These calculated values have been blurred a little, so none is exact.

Approximate r²SCAN E_seg (relative to bulk In0.5Al0.5As) for Sb incorporated on As or P sites at the In0.5Al0.5As/InP(001) heterojunction interface (at a coverage of 0.72 × 10¹⁴ atoms cm⁻²): -0.12 eV.
Modelling a Ta-on-Hf substitution next to a Hf vacancy in monoclinic HfZrO4 (HZO) (Pc, ordered mixed crystal) (remark: the host may rearrange around Ta_Hf–v_Hf(0)) with approximate PBE0, one finds that the charge-state transition level (0/−) referenced to the VBM is about 2.3 eV.
For the MgAl2Se4/MoTeS vdW heterojunction (remark: this method failed a lab check: barrier for holes), we find the approximate r2SCAN+rVV10 with HSE06 band edges E_v(bottom layer) - E_v(top layer) to be about -0.34 eV.
If approximate r2SCAN (Ansatz, unrelaxed) is used for substitutional B on Si site 1 (2 Ti and 3 Si neighbors) in layer 1 of the a-Ti0.50Si0.50/Si interface (sample 13), the resulting segregation energy with respect to a bulk site is -0.6 eV.
The approximate r²SCAN upper bound to the energy barrier for migration in three dimensions for Sb migration by the interstitial mechanism in ZrSiO4 (I41/amd, zircon-type, charge -1) is about 1.30 eV.
